Machine-learning estimates, not calculations

Formula	Theory	Remark	Ideal work of separation [J/m²]
CsAgO(100)/Cu2HgSiS4(110) stack	ML-r2SCAN+rVV10	-	0.6
VH2(110)/Ta3Al2C(110) stack	ML-r2SCAN+rVV10	-	3.5
Ag(110)/MgAg(100) stack	ML-r2SCAN+rVV10	-	2.1
Ru(0001) on ZrO2(210) (polar orthorhombic hafnia structure)	ML-r2SCAN+rVV10	this method failed a lab check: a work of adhesion's change between two substrates	1.4
Ta(100)/hexagonal GaN(10-10) stack	ML-r2SCAN+rVV10	this method failed a lab check: work of separation	3.1
P4/nmm BaZrN2(001) on P63/mmc YCuO2(11-20)	ML-r2SCAN+rVV10	-	1.4
Cu3TaSe4(100)/Co3O4(100) stack	ML-r2SCAN+rVV10	-	1.4
SrGa4(112)/MnO2(100) stack	ML-r2SCAN+rVV10	this method failed a lab check: work of separation	1.7
La2Si2O7(011)/SmSF(001) stack	ML-r2SCAN+rVV10	-	0.6
I4/mmm NbGa3(001) on Fd-3m PrPt2(100)	ML-r2SCAN+rVV10	-	3.3
Fe(110) on VSi2(11−21) (C40 structure)	ML-r2SCAN+rVV10	this method has passed no lab check, and failed one on pairs that react	4.3
Pd(111)/CuTe(001) stack	ML-r2SCAN+rVV10	-	1.6
WC(10-10)/ThSe(100) stack	ML-r2SCAN+rVV10	-	3.4
Fm-3m Cu(100) on Pm-3m AuZn(100)	ML-r2SCAN+rVV10	-	3
P6/mmm YCo5(10-10) on Cmcm BaPd(010)	ML-r2SCAN+rVV10	-	2.2
Pt(110)/Ba5Nb4O15(0001) stack	ML-r2SCAN+rVV10	this method failed a lab check: work of separation	0.9
YCu5(0001)/NbB(001) stack	ML-r2SCAN+rVV10	-	3.6
WB(001)/Os(0001) stack	ML-r2SCAN+rVV10	-	5.3
Pm-3m PrMg(100) on Pm-3m ZrIr3(100)	ML-r2SCAN+rVV10	-	4.5
Fm-3m TiN(100) on Pnma PdSi(111)	ML-r2SCAN+rVV10	-	1.4
Cmc21 MoP2(111) on R-3m RbTmS2(10-14)	ML-r2SCAN+rVV10	this method failed a lab check: work of separation	0.9
Ti2AlC(0001)/PrB6(111) stack	ML-r2SCAN+rVV10	-	4
Ru(0001)/Nb5B6(010) stack	ML-r2SCAN+rVV10	-	5.2
Mo(110)/BAs(110) stack	ML-r2SCAN+rVV10	this method failed a lab check: work of separation	3.2
Pr(0001)/rhombohedral Ga2O3(01-12) stack	ML-r2SCAN+rVV10	this method failed a lab check: work of separation	2.3
SrTl(100)/Zn(0001) stack	ML-r2SCAN+rVV10	-	1.4
Ca4As2O(101)/Ga2Te5(100) stack	ML-r2SCAN+rVV10	-	0.7
Fd-3m ZnGa2O4(110) on Pnma SrY2O4(001)	ML-r2SCAN+rVV10	-	1.3
P63/mmc Nb2GaC(0001) on Fm-3m Rb2Te(111)	ML-r2SCAN+rVV10	this method failed a lab check: work of separation	1.1
Rh(001)/O-terminated PtCoO2(01−11) interface	ML-r2SCAN+rVV10	this method has passed no lab check, and failed one on pairs that react	2.8
hexagonal BN(0001)/Ca2SiO4(100) stack	ML-r2SCAN+rVV10	-	0.4
Ag(111)/CdF2(110) interface	ML-r2SCAN+rVV10	this method failed a lab check: a work of adhesion's change between two substrates	0.9